Rough figures, taken from calculations and perturbed at random

Q: What does approximate HSE06 give for N on O's site next to Y on Hf's site in HfO2 (space group Pca21)?
A: The association energy (energy cost of separating the pair) for neutral defects is 1.22 eV.

Task: estimate the approximate HSE06 result for Sn on Si's site next to interstitial Fe in diamond cubic Si (space group Fd-3m).
Answer: association energy (energy cost of separating the pair) for n-type limit, E_F = E_c 0.33 eV

Task: estimate the approximate HSE06 result for a defect pair of the Si vacancy and Al substituting for Si (VSi–AlSi) in 4H-silicon carbide (remark: Al_Si–v_Si(-1) can rearrange into a lower defect; Al_Si–v_Si can rearrange into a lower defect; v_Si can rearrange into a lower defect).
Answer: association energy (energy cost of separating the pair) for Al(Si)′ + V(Si)^{×} -> (Al(Si)–V(Si))′ 0.19 eV

Task: estimate the approximate HSE06 result for C on N's site next to Zr on Al's site in wurtzite AlN (space group P63mc) (remark: C_N–Zr_Al(+4) may not be converged).
Answer: association energy (energy cost of separating the pair) for C(N)^{•••} + Zr(Al)^{•} -> (C(N)–Zr(Al))^{••••} -0.47 eV